# Properties predicted by machine learning for possibly hypothetical materials

When La2Fe2Zn2C (C2/m) is calculated with ML-r2SCAN, the rms Fermi velocity is 2.15 ×10⁵ m/s.
When SrSc5Au3 (P63/mcm) is calculated with ML-r2SCAN, the rms Fermi velocity is 2.13 ×10⁵ m/s.
We ran ML-r2SCAN on Sr2Ni4Ga3Sn (P-4m2) and found that its rms Fermi velocity is 4.68 ×10⁵ m/s.
We ran ML-r2SCAN on NbCo<sub>2</sub>Ga (P2<sub>1</sub>/c, monoclinic) and found that its rms Fermi velocity is 2.20 ×10⁵ m/s.
We ran ML-r2SCAN on Hf<sub>3</sub>ThSc<sub>9</sub>Re<sub>12</sub>Pt (P4/mmm, tetragonal) and found that its rms Fermi velocity is 3.75 ×10⁵ m/s.
When SrCd2Ge2 (I4/mmm) is calculated with ML-r2SCAN, the rms Fermi velocity is 7.24 ×10⁵ m/s.
When PdUO<sub>4</sub> (Cmmm, orthorhombic) is calculated with ML-r2SCAN, the rms Fermi velocity is 2.42 ×10⁵ m/s.
When Mg<sub>2</sub>IrGa (P6<sub>3</sub>/mmc, hexagonal) is calculated with ML-r2SCAN, the rms Fermi velocity is 5.75 ×10⁵ m/s.
When ScRhBAg (P4/nmm) is calculated with ML-r2SCAN, the rms Fermi velocity is 4.88 ×10⁵ m/s.
When Sr<sub>36</sub>Zn<sub>28</sub>In<sub>3</sub>Pd<sub>8</sub>Ru<sub>2</sub> (Im-3, cubic) is calculated with ML-r2SCAN, the rms Fermi velocity is 2.56 ×10⁵ m/s.
When Sb<sub>3</sub>MoS<sub>8</sub> (Pm, monoclinic) is calculated with ML-r2SCAN+rVV10, the rms Fermi velocity is 3.11 ×10⁵ m/s.
When KRu<sub>3</sub>Sb<sub>5</sub> (P6/mmm, hexagonal) is calculated with ML-r2SCAN+rVV10, the rms Fermi velocity is 3.63 ×10⁵ m/s.
We ran ML-r2SCAN on RhAu<sub>3</sub>Zn<sub>4</sub> (P4/mmm, tetragonal) and found that its rms Fermi velocity is 9.9 ×10⁵ m/s.
When KNb10Mo8Pt4 (I4/mmm) is calculated with ML-r2SCAN, the rms Fermi velocity is 3.08 ×10⁵ m/s.
When Y<sub>18</sub>Sb<sub>2</sub>As<sub>3</sub>Se<sub>13</sub> (R-3m, rhombohedral) is calculated with ML-r2SCAN+rVV10, the rms Fermi velocity is 5.95 ×10⁵ m/s.
We ran ML-r2SCAN on Ca<sub>3</sub>Y<sub>2</sub>ScSb<sub>12</sub>Rh<sub>6</sub> (Cmcm, orthorhombic) and found that its rms Fermi velocity is 4.19 ×10⁵ m/s.